Estimated by a model fitted to DFT

diamond-cubic Ge (Fd-3m), Ga on Ge's site next to vanadium (V, which isn't a vacancy) on Ge's site; ML-predicted HSE06; binding energy Eb (> 0 is attractive) for EF at midgap 0.5 eV
tetragonal zirconium dioxide (P42/nmc, no. 137), vacancy-assisted diffusion of substitutional S on O sites, charge state 0; ML-r²SCAN; migration barrier 2.35 eV
C-type yttria, pair made of substitutional Na on the Y site and substitutional Ca on the Y site (Na_Y–Ca_Y); ML-HSE06 (remark: shallow levels aren't counted); (-/2-) thermodynamic transition level below the conduction band edge 4.15 eV
diamond (carbon), pair made of Cl at an interstitial site and a C self-interstitial (Cl_i–C_i); ML-predicted HSE06 (remark: shallow levels aren't counted); (0/-) thermodynamic transition level below the conduction band edge 1.48 eV
HZO (Pc, no. 7), pair made of substitutional Si on the Hf site and substitutional S on the O site (Si_Hf–S_O), chemically ordered alloy; ML-HSE06; binding energy Eb (> 0 is attractive) for Fermi level at the host's own trapped hole's level 2.63 eV
rhombohedral LAO, pair made of Cu at an interstitial site and substitutional P on the O site (Cu_i–P_O); ML-estimated HSE06; binding energy Eb (> 0 is attractive) for neutral pair from neutral constituents 3.72 eV
zinc-blende silicon carbide, pair made of substitutional N on the Si site and substitutional Cl on the C site (N_Si–Cl_C); ML-estimated HSE06 (remark: shallow levels aren't counted); (3+/2+) thermodynamic transition level above the valence band edge 0.68 eV
sinoite (disilicon dinitride oxide), pair made of substitutional B on the Si site and substitutional As on the O site (B_Si–As_O); estimated HSE06; binding energy Eb (> 0 is attractive) for As_O′ + B_Si′ ⇌ (As_O–B_Si)′′ -0.62 eV
Si (Fd-3m), Zn migration by the vacancy mechanism, diamond-cubic, on Si's site, paired with a vacancy of Si, charge -2; ML-r²SCAN; migration barrier 1.42 eV
monoclinic hafnia (P21/c, no. 14), pair made of Li at an interstitial site and a Hf self-interstitial (Li_i–Hf_i); ML-HSE06; binding energy Eb (> 0 is attractive) for Hf_i′ + Li_i× ⇌ (Hf_i–Li_i)′ 0.92 eV
corundum (aluminum oxide), pair made of N at an interstitial site and substitutional In on the Al site (N_i–In_Al); estimated HSE06; binding energy Eb (> 0 is attractive) for In_Al′′ + N_i′ ⇌ (In_Al–N_i)′′′ -0.26 eV
ceria (cerium dioxide), pair made of substitutional Si on the Ce site and substitutional Nb on the Ce site (Si_Ce–Nb_Ce); ML-estimated HSE06; binding energy Eb (> 0 is attractive) for Nb_Ce•• + Si_Ce• ⇌ (Nb_Ce–Si_Ce)••• 0.32 eV
IGZO (P2/m, no. 10), pair made of substitutional Zr on the Zn site and substitutional Mg on the In site (Zr_Zn–Mg_In), chemically ordered alloy; estimated HSE06; binding energy Eb (> 0 is attractive) for EF at midgap 0.7 eV
A-lanthana, pair made of substitutional N on the O site and substitutional Cu on the La site (N_O–Cu_La); surrogate HSE06 (remark: shallow levels aren't counted); (6+/5+) thermodynamic transition level above the valence band edge 0.22 eV
gallium(III) nitride, pair made of H at an interstitial site and substitutional Nb on the Ga site (H_i–Nb_Ga); surrogate HSE06 (remark: shallow levels aren't counted); (3+/+) thermodynamic transition level above the valence band edge 1.54 eV
HfSiO4 (I41/amd), Be on Hf's site next to Fe on Hf's site; ML-estimated HSE06 (remark: shallow levels aren't counted); (-/2-) thermodynamic transition level above the valence band edge 1.63 eV
rutile germania, pair made of substitutional Ta on the Ge site and substitutional Si on the O site (Ta_Ge–Si_O); estimated HSE06 (remark: shallow levels aren't counted); (2+/+) thermodynamic transition level above the valence band edge 1.71 eV
wurtzite ZnO (P63mc), Fe on Zn's site next to a vacancy of O; ML-estimated HSE06; binding energy Eb (> 0 is attractive) for Fe_Zn× + V_O•• ⇌ (Fe_Zn–V_O)•• 0.32 eV
gallium(III) arsenide, pair made of Mn at an interstitial site and substitutional B on the Ga site (Mn_i–B_Ga); ML-estimated HSE06; binding energy Eb (> 0 is attractive) for EF at midgap 0.23 eV
rutile SnO2 (P42/mnm), vacancy of O next to interstitial Fe; estimated HSE06 (remark: shallow levels aren't counted); (4+/3+) thermodynamic transition level below the conduction band edge 1.73 eV
MgO (Fm-3m), Hf on Mg's site next to interstitial Co; surrogate HSE06 (remark: shallow levels aren't counted); (3+/2+) thermodynamic transition level above the valence band edge 4.39 eV
2H-MoS2 (P63/mmc), Fe on Mo's site next to Te on S's site; estimated HSE06; binding energy Eb (> 0 is attractive) for neutral pair from neutral constituents 0 eV
aluminum nitride, pair made of substitutional Nb on the Al site and substitutional Mo on the Al site (Nb_Al–Mo_Al); estimated HSE06; binding energy Eb (> 0 is attractive) for Mo_Al• + Nb_Al•• ⇌ (Mo_Al–Nb_Al)••• -0.75 eV
bulk 2H-tungsten diselenide (P63/mmc, no. 194), Hf_i migration, charge state +2; ML-estimated r²SCAN; migration barrier 1.88 eV
zinc-blende SiGe (F-43m, no. 216), pair made of F at an interstitial site and substitutional Al on the Si site (F_i–Al_Si), chemically ordered alloy; ML-estimated HSE06; binding energy Eb (> 0 is attractive) for neutral pair from neutral constituents 1.36 eV
low quartz (silicon dioxide), pair made of F at an interstitial site and a missing Si atom (F_i–V_Si); estimated HSE06 (remark: shallow levels aren't counted); (0/-) thermodynamic transition level above the valence band edge 2.59 eV
zinc-blende ZnS (F-43m, no. 216), vacancy-assisted diffusion of substitutional Ba on Zn sites, charge state -2; ML-estimated r²SCAN; migration barrier 1.8 eV
β-gallium(III) oxide (C2/m, no. 12), pair made of substitutional Ti on the Ga site and substitutional Mo on the Ga site (Ti_Ga–Mo_Ga); ML-estimated HSE06; binding energy Eb (> 0 is attractive) for EF at midgap -0.32 eV
copper(I) oxide (Pn-3m, no. 224), pair made of substitutional Y on the Cu site and substitutional Lu on the Cu site (Y_Cu–Lu_Cu); ML-estimated HSE06 (remark: shallow levels aren't counted); (2+/+) thermodynamic transition level below the conduction band edge 0.78 eV